Surrogate-model predictions for materials that may not exist:

ML-DFT-r2SCAN run on Ni4Zn intermetallic (Immm) finished: plasma frequency = 5.50 eV
ML-DFT-r2SCAN run on Sc5Si4 (C2/m) finished: plasma frequency = 2.16 eV
ML-DFT-r2SCAN run on SrMg3In (R3m) finished: plasma frequency = 4.05 eV
ML-DFT-r2SCAN run on Ti8Nb10Zn3Cu intermetallic (Cm) finished: plasma frequency = 2.91 eV